ML-r²SCAN+rVV10 predicts that amorphous Se-As-Ga (28 at.% As and 18 at.% Ga, balance Se) (remark: a learned potential made the glass) has a formation energy per atom (E$_{form}$) of -0.3 eV per atom. ML-PBEsol with spin–orbit coupling predicts that TaFeNi$_{5}$Pt$_{6}$ in P$\bar{1}$, No. 2 has a resistivity ρ at 300 K of 28 μΩ·cm. ML-r2SCAN predicts that Sr2AlSiBO7 in P21 has an electron band mass of 0.5 m0. ML-r²SCAN on a learned potential's paths gives V$_{Te}$ migration in Ir$_{3}$Te$_{4}$ in C2, No. 5 (path: the easiest) a diffusion barrier of 2.1 eV. ML-r2SCAN predicts that amorphous Zr86Zn14 oxide (remark: a learned potential made the glass) has a static relative permittivity ε$_{r}$ of 23. an ML model of a dielectric-dependent hybrid with spin–orbit coupling gives the KTaO$_{3}$/LaAl$_{0.25}$Sc$_{0.75}$O$_{3}$ heterojunction, pseudomorphic on KTa$_{0.5}$Sb$_{0.5}$O$_{3}$(001) (remark: this method failed a lab check) a barrier height for electrons going from KTaO$_{3}$ to LaAl$_{0.25}$Sc$_{0.75}$O$_{3}$ of 2.6 eV. ML-r2SCAN gives CsSrF3 in Pm-3m an optical dielectric constant of 2.2. ML-HSE06 with spin–orbit coupling predicts that the GaAs$_{0.625}$Sb$_{0.375}$/Al$_{0.8125}$Ga$_{0.1875}$As$_{0.1875}$P$_{0.8125}$ heterojunction, pseudomorphic on GaAs(001) (remark: this method failed a lab check) has a barrier height for electrons going from GaAs$_{0.625}$Sb$_{0.375}$ to Al$_{0.8125}$Ga$_{0.1875}$As$_{0.1875}$P$_{0.8125}$ of -0.3 eV. an ML model of a learned potential gives amorphous Ge33As29Se38 a ρ$_{mass}$ of 4.6 g cm⁻³. ML-r²SCAN+U predicts that Cu$_{2}$Mn$_{3}$O$_{8}$ in P6$_{3}$mc, No. 186 (temp. 300 K) has a monoisotopic lattice thermal conductivity of 11 W/(m·K). ML-r²SCAN+rVV10 gives N-terminated antiperovskite-type Ti$_{3}$AlN(001) with a Mo(110) overlayer (remark: this method failed a lab check) a reversible work per unit area to separate the interface into two free surfaces of 3.8 J/m^2. ML-r²SCAN with HSE06 band edges predicts that the GdB$_{2}$/CdS(10$\bar{1}$0) interface (remark: this method failed a lab check; 4f levels left out) has an n-SBH of 0.0 eV. ML-r2SCAN predicts that the (101) surface of Sc24HfGe5O48 in P2/m has an ionization potential of 6.8 eV. ML-r²SCAN+rVV10 predicts that amorphous bismuth lead oxide (Pb/(Bi+Pb) = 0.48) (remark: a learned potential made the glass) has a mass density ρ$_{m}$ of 8.2 g cm⁻³. an ML model of a learned potential gives amorphous SiScON (20.4 at.% Si, 16.7 at.% Sc, 57.3 at.% O and 5.7 at.% N) a ρ$_{mass}$ of 3.0 g cm⁻³. ML-r²SCAN+rVV10 gives Pb$_{6}$H$_{12}$AsON$_{3}$ in R3m, No. 160 an estimated E$_{g}$ of 1.4 eV. ML-r2SCAN gives a dilute solid solution of vanadium in fcc Rh an enthalpy of dissolution of the solute from its elemental form of -1.7 eV. ML-r²SCAN with HSE06 band edges predicts that Fe$_{Ga}$ in Ga$_{3}$O$_{3}$(PO$_{4}$) in R3m, No. 160 (remark: further charges may be stable) has a charge-state transition level (0/1-) referenced to the VBM of 4.4 eV. ML-r²SCAN+rVV10 predicts that tetragonal ZrH$_{2}$(101) covered by hexagonal MgTe(11$\bar{2}$0) (remark: this method failed a lab check) has a work per unit area to separate the interface into two free surfaces of 0.9 J/m^2. ML-r2SCAN predicts that a (10$\bar{1}$0)-oriented surface of RuNiP in P$\bar{6}$2m, No. 189 has an energy of fluorine adsorption with the regularized-restored SCAN (r²SCAN) functional of -0.8 eV. ML-r2SCAN gives LaRh$_{3}$Ge in I2$_{1}$3, No. 199 (remark: without LO-TO splitting) a top zone-centre optical mode of 262 cm-1. ML-r²SCAN+rVV10 predicts that the (131) surface of ThGe2 in Cmmm has a surface energy σ of 1.3 J/m^2. ML-r²SCAN with HSE06 band edges predicts that the Cu$_{2}$Sb/AlN(0001) interface (remark: this method failed a lab check) has an n-SBH of 2.1 eV. ML-r²SCAN+rVV10 gives CsAg$_{2}$VSeS$_{3}$ in Pna2$_{1}$, No. 33 an estimated E$_{g}$ of 1.0 eV.